| crystal | symmetry | case | theory | remark | result |
|---|---|---|---|---|---|
| Zr2Hf4N5 | C2/m | - | ML-DFT (PBEsol) | - | formation energy -1.76 eV/atom |
| Tl2Au2V | I4/mmm | (112) face | ML-DFT (r2SCAN) | - | surface energy 0.58 J/m2 |
| solid solution of sodium in iridium at a temperature of 850 K | - | - | ML-DFT (r2SCAN) | - | free energy of segregation to grain boundaries -0.89 eV |
| YZrSn | I4/mmm | (110) surface | ML-r²SCAN+rVV10 | - | work function 3.70 eV |
| MgS2O7 | P2_1/c | evaluated at temperature T = 300 K | ML-DFT (r2SCAN) | - | isotopically pure lattice thermal conductivity 1.70 W/(m K) |
| Ga4SrO7 | Pmn2_1 | - | ML-hybrid DFT (HSE06) | - | predicted band gap 4.51 eV |
| Fm-3m SrCl2(110) on Ia-3 Y2O3(110) | - | - | ML-r²SCAN+rVV10 | this method failed a lab check | work of separation 1.16 J/m² |
| PtRuNp | Cm | - | ML-DFT (r2SCAN) | - | plasma frequency 2.28 eV |
| WSnCu6Se8 | F-43m | F-on-Se substitution (FSe) | ML-r²SCAN with HSE06 band edges | further charges may be stable | transition level above valence band (+1/0) 0.96 eV |
| Cd(0001) on KCl(001) (rock salt structure) | - | - | ML-r²SCAN+rVV10 with HSE06 band edges | - | electron barrier 2.77 eV |
| Ge | Fm-3m | dilute Y solute | ML-DFT (r2SCAN) | - | heat of solution from its element -0.03 eV |
| CuCo | Pm-3m | (110) surface | ML-DFT (r2SCAN) | - | surface energy 1.98 J/m2 |
| Al16SnGe7Te8 | C2/c | Te on Al's site | ML-r²SCAN+rVV10 with HSE06 band edges | further charges may be stable | transition level above valence band (0/-1) 0.68 eV |
| BaSnO3–PbHfO3 heterointerface on BaTiO3(001) | - | - | an ML model of a dielectric-dependent hybrid+SOC | this method failed a lab check | electron barrier from the first layer into the second 0.87 eV |
| hexagonal MoSe2(0001)/monoclinic Ga2O3(100) junction | - | - | ML-r²SCAN+rVV10 | this method failed a lab check | work of separation 0.41 J/m² |
| VO | P-62m | - | ML-DFT (r2SCAN) | - | mean linear thermal expansion at 300 K 7.6 ppm/K |
| Pb2AgSrKFrCl9 | P2_1/m | - | ML-r²SCAN+rVV10 | - | hole mass 1.89 m_e |
| non-crystalline Al28.3Si6.2Ba2.3Te1.9O61.2 | - | - | ML-r²SCAN+rVV10 | a learned potential made the glass | formation energy -3.08 eV/atom |
| PdV2B2 | Pnnm | neutral vanadium vacancy (Vac_V), μ_V at the V-rich limit | ML-DFT (r2SCAN) | - | formation energy 3.16 eV |
| CuPd(110)–paratellurite-structured TeO2(101) interface | - | - | ML-r²SCAN+rVV10 | this method failed a lab check | work of separation 0.94 J/m² |
| ordered Y3Co2Sb0.6P0.4 | Amm2 | - | ML-DFT (r2SCAN) | - | shear modulus 42.6 GPa |
| AgGaO2 | R-3m | Nd on Ag's site | ML-r²SCAN with HSE06 band edges | further charges may be stable; 4f levels left out | transition level above valence band (+1/0) 2.00 eV |
| Bi3GaLi2K2Cs2 | C222_1 | - | ML-r²SCAN+rVV10 | - | formation energy -0.54 eV/atom |
| ErSi contact to InP(001) | - | - | ML-DFT (r2SCAN) | - | interface energy -0.39 J/m² |